Rough figures, taken from calculations and perturbed at random

approximate HSE predicts that the Y-Al pair (Y_Hf–Al_Zr) in monoclinic HfZrO4 in Pc, #7 (chemically ordered alloy) has a complex binding energy (neutral pair from neutral constituents, > 0 is attractive) of 1.05 eV. approximate HSE gives the O-B pair (O_i–B_Si) in beta-Si3N4 in P63/m, #176 (remark: B_Si–O_i(0) can rearrange into a lower defect; B_Si–O_i can rearrange into a lower defect) a complex binding energy (B_Si[0] + O_i[0] → (B_Si-O_i)[0], > 0 is attractive) of 1.16 eV. approximate HSE gives the Si-Ca pair (Si_Al–Ca_Al) in alpha-Al2O3 in R-3c, #167 (remark: some electrons of Ca_Al–Si_Al(-4) may be the host's own; the host may rearrange around Ca_Al–Si_Al(-4); some electrons of Si_Al(-3) may be the host's own) a complex binding energy (Fermi level at the conduction band minimum, > 0 is attractive) of -0.64 eV. approximate r²SCAN gives H migration by the interstitial mechanism in BeO in P63mc (wurtzite, charge +1) a migration energy in the (0 0 1) plane of 0.82 eV. approximate HSE gives F at an interstitial site (F_i) in monoclinic HfO2 (remark: F_i(+1) can rearrange into a lower defect; the host may rearrange around F_i(0); F_i can rearrange into a lower defect) a (+/0) donor level above the valence band of 0.71 eV. approximate HSE gives F at an interstitial site (F_i) in diamond cubic Si a (+/−) transition level above the valence band of 0.87 eV. approximate r²SCAN gives Be interstitial migration in zinc-blende BN (doubly positive) a migration barrier for 3D percolation of 2.69 eV. approximate HSE gives the O-Be pair (O_i–Be_Si) in 4H-SiC (remark: Be_Si–O_i can rearrange into a lower defect) a complex binding energy (Be_Si[2−] + O_i[0] → (Be_Si-O_i)[2−], > 0 is attractive) of 1 eV. approximate HSE predicts that the S-S pair (S_C–S_C) in cubic C in Fd-3m, #227 (remark: S_C–S_C(+3) may not be converged) has a (3+/2+) triple donor level above the valence band of 0.66 eV. approximate HSE gives F on N's site next to O on N's site in wurtzite GaN in P63mc a (3+/+) transition level above the valence band of 1.92 eV. approximate HSE predicts that Ga on As's site next to S on As's site in zinc-blende GaAs in F-43m has a (+/0) donor level above the valence band of 0.02 eV. approximate HSE gives Ag interstitial migration in wurtzite ZnO (singly positive) a migration energy in the (0 0 1) plane of 0.64 eV. approximate HSE predicts that the vacancy-Y pair (V_O–Y_Zr) in baddeleyite (ZrO2) has a (+/0) donor level above the valence band of 4.13 eV. approximate HSE gives the vacancy-Te pair (V_Ga–Te_P) in zinc-blende GaP a (−/2−) double acceptor level above the valence band of 0.68 eV. approximate r²SCAN gives As migration by the interstitial mechanism in LaAlO3 in R-3c (rhombohedral, charge -1) (remark: r2SCAN's barrier changed by -0.35 eV from the smaller supercell to the larger, so it may not be converged in the cell's size) a migration barrier for 3D percolation of 0.93 eV. approximate HSE gives Hf on Si's site next to Sn on Si's site in alpha-quartz SiO2 in P3221 a complex binding energy (Fermi level in the middle of the gap, > 0 is attractive) of -0.31 eV. approximate HSE predicts that the H-B pair (H_i–B_Mg) in cubic MgO in Fm-3m, #225 has a complex binding energy (B_Mg[+] + H_i[+] → (B_Mg-H_i)[2+], > 0 is attractive) of 1.71 eV. approximate HSE predicts that the S-Fe pair (S_O–Fe_Ga) in β-Ga2O3 in C2/m, #12 has a complex binding energy (Fe_Ga[0] + S_O[2+] → (Fe_Ga-S_O)[2+], > 0 is attractive) of 0.06 eV. approximate HSE predicts that the Se-Cl pair (Se_S–Cl_S) in molybdenite (MoS2) in P63/mmc, #194 (remark: Cl_S–Se_S(0) has its parts in two layers) has a (+/0) donor level above the valence band of 0.78 eV. approximate HSE predicts that the C-C pair (C_As–C_As) in cubic BAs has a complex binding energy (Fermi level in the middle of the gap, > 0 is attractive) of -1.06 eV. approximate HSE gives N on O's site in hexagonal La2O3 in P-3m1 (remark: the host may rearrange around N_O(+7); N_O(+7) may not be converged; the host may rearrange around N_O(+5); N_O(+5) may not be converged) a (7+/5+) transition level below the conduction band of 4.58 eV. approximate HSE predicts that B on Al's site next to interstitial H in wurtzite AlN in P63mc has a complex binding energy (neutral pair from neutral constituents, > 0 is attractive) of 0.84 eV. approximate HSE predicts that Fe on Ti's site next to a vacancy of O in tetragonal SrTiO3 in I4/mcm (remark: sensitive to the host's soft mode; the perfect host can distort, which the reference lacks) has a complex binding energy (Fe_Ti[+] + V_O[2+] + h⁺ → (Fe_Ti-V_O)[4+], > 0 is attractive) of 0.18 eV. approximate r²SCAN predicts that diffusion of O-site S via O vacancies in garnet Y3Al5O12 (net charge 0) (remark: At the highest saddle the closed shell isn't the lowest electronic state) has a ΔE_m ([1 -1 -1] direction) of 3.27 eV.